Surrogate-model predictions

polar orthorhombic HfO2, complex of a single Fe interstitial and the Be-on-Hf substitution at nearest-neighbour separation
functional: estimated HSE06
reaction energy gain for Be_Hf(0) + Fe_i(+3) → Be_Hf–Fe_i(+3): 2.45 eV

α-Al2O3, nearest-neighbor pair of a V_Al vacancy and rhenium in place of one aluminum atom
functional: surrogate HSE06
charge-neutral pair binding energy: 7.66 eV